Calculated results with some random noise added

anatase TiO2 (I41/amd), N on O's site next to interstitial H by approximate DFT-HSE06 (remark: N_O–H_i(+6) may not be converged) → binding energy (positive if they attract) (N_O(+5) + H_i(+1) → N_O–H_i(+6)) -0.07 eV
HfO2 (Pca21), La on Hf's site next to La on Hf's site by approximate DFT-HSE06 (remark: the host may rearrange around La_Hf–La_Hf(+1)) → transition level above valence band (+1/0) 0.82 eV